Surrogate-model predictions

theta-Al2O3 (C2/m), Be-on-Al substitution next to a single Be interstitial by surrogate HSE06 → binding energy (positive if they attract) (between neutral defects) 4.51 eV
bixbyite In2O3, As_In-La_In pair by surrogate HSE06 → reaction energy gain for As_In(+2) + La_In(0) → As_In–La_In(+2) 0.37 eV
wurtzite GaN, nearest-neighbour pair of the Zn_Ga substitutional defect and an interstitial Na atom by ML-estimated HSE06 → neutral complex dissociation energy 3.57 eV
Hf0.5Zr0.5O2 in hafnia's polar orthorhombic form, with Hf and Zr in alternate (001) planes, nearest-neighbour configuration of one Na atom in an interstitial position and substitutional Sb on the Hf site by ML-estimated HSE06 → binding energy for Sb_Hf(+1) + Na_i(+1) → Sb_Hf–Na_i(+2) -0.01 eV
MgO, substitutional Y on the Mg site complexed with a vanadium interstitial defect by estimated HSE → association energy ((Y_Mg–vanadium_i)[0] formed from Y_Mg[0] + vanadium_i[0], energy released on pairing) 0.95 eV
wurtzite ZnO, Ta_Zn substitution beside a Sc_Zn substitution by estimated HSE06 → binding energy, neutral complex from neutral partners -0.33 eV
zinc-blende InP, C on P's site next to Fe on In's site by ML-HSE06 → binding energy (positive if they attract) (C_P(-1) + Fe_In(0) → C_P–Fe_In(-1)) 0.04 eV
diamond, nearest-neighbor pair of an extra, interstitial nickel atom and beryllium substituting for carbon by surrogate HSE06 → binding energy associated with Be_C(-2) + Ni_i(0) → Be_C–Ni_i(-2) 0.92 eV
β-Si3N4, single Ta atom replacing Si next to a single Be interstitial by surrogate HSE06 → binding energy (positive if they attract) (Ta_Si(-1) + Be_i(-2) → Ta_Si–Be_i(-3)) 1.63 eV
beta-Ga2O3 (C2/m), Cu on Ga's site next to interstitial Ni by ML-estimated HSE06 → energy released by the reaction Cu_Ga(-2) + Ni_i(+1) → Cu_Ga–Ni_i(-1) 1.58 eV
zinc-blende ZnSe, Y-on-Zn substitution with an interstitial H atom as its nearest neighbour by ML-HSE06 → binding energy (positive if they attract) (between neutral defects) 2.05 eV
monoclinic HfO2 (P21/c), C on O's site next to K on Hf's site by surrogate HSE06 → fixed-charge binding energy for C_O(+4) + K_Hf(-3) → C_O–K_Hf(+1) 4.25 eV
cubic Sc2O3 (Ia-3), nearest-neighbour configuration of N substituting for O and substitutional Ga on the Sc site by ML-estimated HSE06 → pair binding energy at total charge -1 0.38 eV
4H-SiC, As on the Si sublattice in the first coordination shell of an extra Cr atom between lattice sites by ML-HSE06 → pair binding energy (As_Si(+1) + Cr_i(-1) → As_Si–Cr_i(0)) 0.72 eV
germanium, sulfur replacing a germanium atom beside phosphorus in place of one germanium atom by estimated HSE06 → Fermi-level-dependent binding energy at the conduction band's bottom 0.94 eV
bulk 2H-MoS2, N_S substitutional defect paired with an extra Na atom between lattice sites at nearest-neighbour distance by ML-estimated HSE06 → binding energy in the neutral charge state 1.88 eV